Estimated by a model fitted to DFT

Task: estimate the estimated r2SCAN+rVV10 result for the FeB(210)/NdB3O6(10-1) interface (remark: this method failed a lab check: work of separation).
Answer: W_sep 0.74 J/m^2

Task: estimate the estimated r2SCAN+rVV10 result for the CsBr(110)/RbN3(112) interface.
Answer: W_sep 0.44 J/m^2